Surrogate-model predictions

CoSi(110) on top of ErMg(110) was studied in surrogate r2SCAN+rVV10, where its separation work equals 3.13 J/m^2.
Within surrogate r2SCAN+rVV10, LaPb3(100) on top of Mo2GaC(0001) is found to have a separation work of 2.92 J/m^2.
Within surrogate r2SCAN+rVV10, Fm-3m Cu(110) on P63/mmc Ru(10-10) is found to have a separation work of 3.77 J/m^2.
Within surrogate r2SCAN+rVV10, R-3m Y2C(0001) on R-3m Sr2NBr(10-14) (remark: this method failed a lab check: work of separation) is found to have a separation work of 0.53 J/m^2.
Mo3Ga(111) on top of MoSe2(0001) was studied in surrogate r2SCAN+rVV10 (remark: this method failed a lab check: work of separation), where its separation work equals 1.34 J/m^2.
Within surrogate r2SCAN+rVV10, In(001) on top of AgCd2GaS4(010) (remark: this method failed a lab check: work of separation) is found to have a separation work of 0.61 J/m^2.
Within surrogate r2SCAN+rVV10, Rb2Se(110) on top of CdSnP2(110) is found to have a separation work of 0.71 J/m^2.
Within surrogate r2SCAN+rVV10, PdSb2(100) on top of Nb2B3(010) is found to have a separation work of 2.68 J/m^2.
P63/mmc Be(0001) on I4/mmm K2HgO2(001) was studied in surrogate r2SCAN+rVV10 (remark: this method failed a lab check: work of separation), where its separation work equals 0.56 J/m^2.
BaNb2O6(010) on top of GaSb(110) was studied in surrogate r2SCAN+rVV10, where its separation work equals 0.67 J/m^2.
PtGe2(101) on top of BaHCl(001) was studied in surrogate r2SCAN+rVV10 (remark: this method failed a lab check: work of separation), where its separation work equals 0.58 J/m^2.
the Cr(110)/AlF3(10−10) (rhombohedral trifluoride structure) interface was studied in surrogate r2SCAN+rVV10 (remark: this method failed a lab check: a work of adhesion's change between two substrates), where its ideal work of separation (W_sep) equals 0.92 J/m^2.
Within surrogate r2SCAN+rVV10, P63/mmc Ti2GaN(0001) on Fd-3m YPt2(111) is found to have a separation work of 4.83 J/m^2.
Within surrogate r2SCAN+rVV10, Nb2C(100) on top of TiSi(110) is found to have a separation work of 3.5 J/m^2.
Within surrogate r2SCAN+rVV10, Fm-3m ScB12(110) on R-3c LaAlO3(11-20) (remark: this method failed a lab check: work of separation) is found to have a separation work of 2.5 J/m^2.
Within surrogate r2SCAN+rVV10, YPd3(111) on top of Sc2C(0001) is found to have a separation work of 3.12 J/m^2.
Within surrogate r2SCAN+rVV10, Ti5Al2C3(0001) on top of Na2PtO2(011) (remark: this method failed a lab check: work of separation) is found to have a separation work of 1.92 J/m^2.
Pmmn TaNi3(001) on P6/mmm ThNi2(10-11) was studied in surrogate r2SCAN+rVV10, where its separation work equals 3.68 J/m^2.
Within surrogate r2SCAN+rVV10, R3c ZnSnO3(11-20) on P-43m Cu3NbS4(110) is found to have a separation work of 1.01 J/m^2.
Within surrogate r2SCAN+rVV10, NbRu(101) on top of AlTi4N3(0001) is found to have a separation work of 4.91 J/m^2.
NiAl(110) on top of Sr2In2O5(100) was studied in surrogate r2SCAN+rVV10 (remark: this method failed a lab check: work of separation), where its separation work equals 2.42 J/m^2.
Within surrogate r2SCAN+rVV10, P63/mmc Zn(0001) on Pm-3m MgPd(111) is found to have a separation work of 2.6 J/m^2.
Within surrogate r2SCAN+rVV10, Ag2F(10-10) on top of ZnSe(110) (remark: this method failed a lab check: work of separation) is found to have a separation work of 1.15 J/m^2.
Within surrogate r2SCAN+rVV10, monoclinic MoO2(10-1) on top of Ba2ZrO4(110) (remark: this method failed a lab check: work of separation) is found to have a separation work of 1.56 J/m^2.
Immm CsS(010) on P212121 Ag2SiO3(010) was studied in surrogate r2SCAN+rVV10, where its separation work equals 0.99 J/m^2.
Within surrogate r2SCAN+rVV10, RbGeI3(100) on top of CaO2(001) is found to have a separation work of 0.23 J/m^2.
the Re(0001)/LiCl(001) (rock salt structure) interface was studied in surrogate r2SCAN+rVV10 (remark: this method failed a lab check: a work of adhesion's change between two substrates), where its ideal work of separation (W_sep) equals 0.34 J/m^2.
CoPt(100) on top of VP(10-10) was studied in surrogate r2SCAN+rVV10, where its separation work equals 3.32 J/m^2.
Fd-3m MgCu2(111) on Pmn21 AgCd2GaS4(010) was studied in surrogate r2SCAN+rVV10 (remark: this method failed a lab check: work of separation), where its separation work equals 1.32 J/m^2.
Within surrogate r2SCAN+rVV10, HgIn(01-12) on top of ZrC(100) is found to have a separation work of 1.43 J/m^2.
Within surrogate r2SCAN+rVV10, NiMnSb(111) on top of Ti3Se4(10-10) is found to have a separation work of 1.69 J/m^2.
P63/mmc Ru(10-11) on Pm-3m ScAl3(111) was studied in surrogate r2SCAN+rVV10, where its separation work equals 4.76 J/m^2.